Compound; Symmetry; Case; Functional; Remark; Result
Ga₁₃Ge₁₃Se₇₄ glass (at.%); -; -; ML-r2SCAN with HSE06's shift; "a learned potential made the glass; this method failed a lab check"; predicted Tauc gap 1.5 eV
amorphous Al46Ge6Te48; -; -; ML-r2SCAN+rVV10; a learned potential made the glass; density 4.5 g/cm³
monoclinic Er₁₆Zn₇NiO₃₂; C2/m, monoclinic; (311) slab, from the bulk band edges; ML-r2SCAN meta-GGA; 4f levels left out; ionization energy 5.3 eV
CsLiZnSe2Kr; I-4m2; -; ML-r2SCAN+rVV10; -; electron effective mass 0.28 electron masses
monoclinic FeAsO₂At; P2₁/m, monoclinic; -; ML-r2SCAN+rVV10; -; hole mass 1.0 m_e
C3H4KCl3OS3; P-1; (101) surface, from the bulk band edges; ML-HSE06 hybrid DFT; -; ionization energy 6.3 eV
arsenic in copper at 500 K; -; -; ML-r2SCAN meta-GGA; -; free energy of segregation to grain boundaries -0.6 eV
P-3m1 SrMg2As2(0001) on R-3m RbHoSe2(10-11); -; -; ML-r2SCAN+rVV10 with HSE06 band edges; 4f levels left out; valence offset (film less substrate) 1.6 eV